# Output of a DFT surrogate for materials that may not exist

formula, symmetry, method, remark, result
Zn5InP, P4/mmm, ML-r²SCAN, -, imaginary permittivity ε″ at 633 nm 28
BaSnTe3, Cmce, ML-r2SCAN+rVV10, -, specific isochoric heat capacity c_v at T = 298 K 0.19 J/(g K)
MnCaPt, Pbca, ML-r²SCAN, -, Fermi-level density of states g(E_F) in the presence of SOC 0.40 per eV per atom
SrAl2GeO6, C2/m, ML-HSE, -, clamped-ion polarisability 12 Å³ per formula unit
glassy hafnium aluminum silicon oxide (Hf0.54Al0.32Si0.14O1.84), -, ML-r2SCAN with HSE06's shift, a learned potential made the glass; this method failed a lab check, real part of the refractive index at 633 nm 1.90
Cs4KH3Br2, Immm, ML-r2SCAN+rVV10, -, electron effective mass m_e* along the c direction 0.8 m_0
Ba2(PO4)Cl, Ama2, ML-r²SCAN, -, estimated lowest direct bandgap 5.3 eV
AlGaN (68.75% Al)–In0.125Al0.25Ga0.625N heterointerface on GaN(0001), -, ML-HSE06 + spin-orbit coupling, -, estimated energy gap of In0.125Al0.25Ga0.625N 3.2 eV
NaSr3Mg3(BO3)3F4, R3m, ML-r²SCAN, -, 44 component of the elastic stiffness tensor in Voigt notation 30 GPa
Y8SbTe4Se3, R-3m, ML-r2SCAN+rVV10, -, transverse contraction ratio 0.28
HfScGe, I4/mmm, ML-r²SCAN, -, atomization energy per atom 5.5 eV atom⁻¹
K2MnPO4, P1, ML-r²SCAN, -, polaron binding energy for electrons 187 meV